* monoclinic ScY2Rb3Se3S3 (space group Cm, no. 8): ML-r²SCAN+rVV10 phonon band center 148 cm⁻¹
* tetragonal Zn2Ni5SiB2 (space group P4/mbm, no. 127): ML-DFT (r2SCAN) dip reflectivity R_dip 40.1 %